Surrogate-model predictions

Compound  Method  Ideal work of separation [J m⁻²]
P4132 Mo3Al2C(100) on I41/amd Sn(100)  ML-r²SCAN+rVV10  2.4